Machine-learning estimates, not calculations

| compound | space group | system | theory | remark | result |
|---|---|---|---|---|---|
| HfO2 | Pca21 | Lu on Hf's site next to Sc on Hf's site | estimated HSE06 | shallow levels aren't counted | transition level above valence band (+2/+1) 0.41 eV |
| 4H-SiC | P63mc | Ru at a site normally held by Si next to the Si-on-C substitution | estimated HSE06 | shallow levels aren't counted | 0/-1 charge-state transition energy above the VBM 2.4 eV |